Properties predicted by machine learning for materials that may not exist:

Calculations on bilayer CoNiSe4 with ML-r2SCAN+rVV10 (remark: this method failed a lab check) yield an interlayer separation energy of 0.686 J/m2.

Calculations on bilayer LuBiTe3 with ML-r2SCAN+rVV10 (remark: this method failed a lab check) yield an interlayer separation energy of 0.283 J/m2.

With ML-r2SCAN+rVV10, we obtain for bilayer NbTe2 (remark: this method failed a lab check) an interlayer separation energy of 0.452 J/m2.

Calculations on bilayer NiCl2O8 with ML-r2SCAN+rVV10 (remark: this method failed a lab check) yield an interlayer separation energy of 0.186 J/m2.

With ML-r2SCAN+rVV10, we obtain for bilayer ReO3F (remark: this method failed a lab check) an interlayer separation energy of 0.289 J/m2.

Calculations on bilayer LuBr3 with ML-r2SCAN+rVV10 (remark: this method failed a lab check) yield an interlayer separation energy of 0.180 J/m2.

With ML-r2SCAN+rVV10, we obtain for the In2Se5 homobilayer (parent space group 15) (remark: this method failed a lab check) an interlayer separation energy of 0.317 J/m2.

With ML-r2SCAN+rVV10, we obtain for bilayer TaIrTe4 (remark: this method failed a lab check) an interlayer separation energy of 0.353 J/m2.

Calculations on bilayer CrO2F2 with ML-r2SCAN+rVV10 (remark: this method failed a lab check) yield an interlayer separation energy of 0.248 J/m2.

With ML-r2SCAN+rVV10, we obtain for bilayer VCo2Te3 (remark: this method failed a lab check) an interlayer separation energy of 0.345 J/m2.

Calculations on bilayer Pd5AlI2 with ML-r2SCAN+rVV10 (remark: this method failed a lab check) yield an interlayer separation energy of 0.385 J/m2.

Calculations on bilayer LiInP2Se6 with ML-r2SCAN+rVV10 (remark: this method failed a lab check) yield an interlayer separation energy of 0.246 J/m2.